According to ML-r2SCAN+rVV10, NpUBr6 (P321) has a mh* of 24.4 m_e.
At the ML-r²SCAN level, B1 O4 Sb1 (Pnc2) shows a mh* of 3.06 m_e.
According to ML-r2SCAN+rVV10, Cl6 Fr2 Ga1 K1 (Fm-3m) has a mh* of 3.2 m_e.
At the ML-r2SCAN+rVV10 level, Ba1 Br5 K2 Li1 (Cmc21) shows a mh* of 3.8 m_e.